Predictions of a model fitted to DFT for real and hypothetical materials (not simulated directly).

Na3Th2B3S11 (C2/m, monoclinic) by ML-r²SCAN+rVV10 -> conduction-band effective mass 3.4 m_0
LaGaSi2H2Se2 (P4/nmm, tetragonal) by ML-r²SCAN+rVV10 -> conduction-band effective mass 0.30 m_0
AlCeF6 (C2, monoclinic) by ML-r²SCAN+U -> conduction-band effective mass 48 m_0
Sr2Bi4Ti5O18 (Aea2, orthorhombic) by ML-HSE06 with spin-orbit coupling where it matters, over all directions -> conduction-band effective mass 0.93 m_0